Estimated by a model fitted to DFT

| compound | case | functional | result |
|---|---|---|---|
| baddeleyite-type hafnium(IV) oxide | Kᵢ–Li_Hf complex | ML-HSE06 hybrid DFT | binding energy (positive if bound) for (Li_Hf–Kᵢ)⁻² from Li_Hf⁻³ + Kᵢ⁺¹ 1.98 eV |
| gallium mononitride | Oᵢ–Hf_Ga complex | ML-predicted HSE06 hybrid DFT | binding energy (positive if bound) for neutral pair from neutral constituents 1.28 eV |